Approximate values: calculated results with some random noise added.

We report the approximate r2SCAN with HSE06 band edges hole barrier for AlGaAs2(110) with an Ir2Si overlayer (remark: this method failed its lab check) as about 0.95 eV.
With the approximate r2SCAN+rVV10 with HSE06 band edges functional, the hole barrier for a hexagonal YSi2(10-10) contact to CaF2(111) (remark: this method failed a lab check: a barrier's change between two metals on one substrate) works out to about 6.16 eV.
For diamond(001) with an YZn3 overlayer (remark: this method failed its lab check), we find the approximate r2SCAN with HSE06 band edges hole barrier to be about 1.04 eV.
The hole barrier that approximate r2SCAN with HSE06 band edges assigns to GaN(000-1) with a ScAs overlayer (remark: this method failed its lab check) is about 4.0 eV.
Modelling AlN(10-10) with a Ti2Cu3 overlayer (remark: this method failed its lab check) with approximate r2SCAN with HSE06 band edges, one finds that the hole barrier is 4.0 eV.
Q: What is the approximate r2SCAN+rVV10 with HSE06 band edges hole barrier for a Sc2C(0001) contact to Bi2MoO6(110) (remark: this method failed a lab check: a barrier's change between two metals on one substrate)? A: about 3.3 eV.
For ZnS(110) with a TiAl overlayer (remark: this method failed a lab check: a barrier's change between two contacts on one III–V crystal; this method failed a lab check: a barrier's change between two nitrides or other such compounds on Si or Ge), the hole barrier expected from approximate r2SCAN with HSE06 band edges is 2.37 eV.
Note that the approximate r2SCAN with HSE06 band edges hole barrier for Nb5Si3 on AlGaN2(0001) (remark: this method failed its lab check) is 2.2 eV.
Within approximate r2SCAN with HSE06 band edges, the hole barrier for c-BN(110) with a V2C overlayer (remark: this method failed its lab check) comes to about 3.8 eV.
